Approximate values from a learned model for possibly hypothetical materials (not simulated directly)

[ML-r²SCAN with hybrid band edges] a-Be0.9Ti0.1O1.1/GaN interface (remark: a learned potential made the glass; this method failed a lab check): electron barrier = 2.03 eV
[ML-r²SCAN with HSE06 band edges] HfN contact to Si (100) (remark: this method failed a lab check): electron barrier = 0.49 eV
[ML-r²SCAN with HSE06's shift] amorphous 70.1TeO2·29.9B2O3 (remark: a learned potential made the glass; this method failed a lab check): predicted Tauc gap = 3.76 eV
[ML-r²SCAN with HSE06 band edges] YTaO4 (yttrium tantalum oxide) (P2/c, no. 13), Cl-on-O substitution (Cl_{O}) (remark: further charges may be stable): transition level above valence band (+1/0) = 4.64 eV